Machine-learning estimates for real and hypothetical materials (not calculations).

According to ML-PBEsol, Ca₃Be₃Te₂O₁₂ (#230) has a predicted bandgap energy of 3.4 eV.

At the ML-r2SCAN+U level, RbTl₂PuF₆ (#14) shows a predicted bandgap energy of 1.9 eV.

At the ML-r2SCAN+U+rVV10 level, MnCd2Ni3Cl12 (P1) shows a predicted bandgap energy of 2.6 eV.

At the ML-r2SCAN+rVV10 level, C16H13NO7Mg (P-1) shows a predicted bandgap energy of 2.8 eV.